ML-r²SCAN gives tetragonal Ta₄CuB in P4/nbm, No. 125 a shear modulus μ of 125 GPa.

ML-r²SCAN gives AuAlTe2 in R3 a bulk modulus B of 18 GPa.

ML-r²SCAN predicts that MgZr$_{8}$Si$_{2}$Sn$_{2}$B in R-3m has a Drude plasma frequency of 2.4 eV.

ML-r2SCAN+U gives Pb$_{2}$Ni$_{3}$O$_{8}$ in C2/m an electron band mass of 1.1 m₀.

ML-r2SCAN with HSE06's shift predicts that a-Hf$_{0.45}$Zr$_{0.36}$Mg$_{0.19}$O$_{1.81}$ (remark: a learned potential made the glass; this method failed a lab check) has a predicted Tauc bandgap E$_{g}$ of 5.3 eV.

ML-HSE06 + SOC gives InGaAs (81.25% In)/GaP on a (001) GaAs substrate (remark: this method failed a lab check) a barrier height for holes going from the first layer to the second layer of 0.6 eV.

ML-r²SCAN predicts that BaMnB$_{4}$ in Pbam has a predicted band gap of 0.0 eV.

ML-r2SCAN+rVV10 with HSE06 band edges gives 1L TiS$_{3}$ contacted by NiSi$_{2}$ (110) (remark: this method failed a lab check) an n-type SBH of 0.2 eV.

ML-r²SCAN predicts that Cu2Sn2GeSe2S4 in P312 has an ε$_{s}$ of 22.

ML-r²SCAN gives the Sc$_{3}$GeN$_{2}$(10-10) surface in P6$_{3}$/mmc a surface energy of 1.4 J m⁻².

ML-r²SCAN predicts that Ba$_{2}$Zn$_{3}$Al$_{5}$ in Ibam has a Drude plasma frequency of 4.2 eV.

ML-r2SCAN+rVV10 with HSE06 band edges gives hexagonal NbN (10-10) on top of rhombohedral AlF$_{3}$ (0001) (remark: this method failed a lab check) an n-type SBH of 4.3 eV.

ML-HSE gives the LiNb$_{2}$AgTe$_{2}$S$_{6}$O$_{6}$(110) surface in C2/c (from the bulk band edges) a VBM depth below vacuum of 6.2 eV.

ML-RPBE predicts that the InGa$_{2}$FeOsPd$_{3}$(131) surface in Cm has a N adsorption energy (RPBE) of -0.1 eV.

ML-HSE06 + SOC predicts that CdSeTe (93.75% Te)/CdMgTe (56.25% Cd) on a (001) AlP$_{0.75}$Sb$_{0.25}$ substrate (remark: this method failed a lab check) has a barrier height for holes going from the first layer to the second layer of 0.3 eV.

ML-r²SCAN gives amorphous Fe$_{0.78}$B$_{0.14}$Nb$_{0.08}$ alloy (remark: a learned potential made the glass; the modulus is about 15% above a fully relaxed glass's) an E-modulus of 157 GPa.

ML-r2SCAN+rVV10 predicts that In4GaN5 in P21 has an ε$_{s}$ of 13.

ML-r2SCAN+rVV10 gives SnONH in R3m a predicted band gap of 2.3 eV.

ML-HSE06 + SOC predicts that In$_{0.4375}$Al$_{0.4375}$Ga$_{0.125}$Sb/In$_{0.875}$Al$_{0.125}$As$_{0.8125}$Sb$_{0.1875}$ on a (110) InP substrate (remark: this method failed a lab check) has a barrier height for holes going from the first layer to the second layer of 0.5 eV.

ML-r²SCAN gives GeNi$_{2}$Pt in P4/mmm a shear modulus μ of 89 GPa.

ML-r2SCAN+rVV10 predicts that terbium sesquiselenide in C2/m has a hole mass of 0.7 m₀.

ML-r²SCAN predicts that La$_{2}$CoN$_{3}$ in Immm has a ΔE$_{f}$ of -1.1 eV atom⁻¹.

an ML model of the study of adsorption in HSE06 (starting from r2SCAN's structures) predicts that the Hf$_{4}$BO$_{2}$(31-1) surface in C2/m has a H adsorption energy (HSE06) of -1.0 eV.

ML-HSE gives Dy replacing Mg in Mg$_{2}$WO$_{5}$ in Cmcm (remark: further charges may be stable; 4f levels left out) a (+/0) CTL above the VBM of 3.5 eV.